Machine-learning estimates, not calculations

According to estimated r2SCAN+rVV10, Cu3Sn (100) deposited on NdCd (111) has a work of separation of 2.06 J m⁻².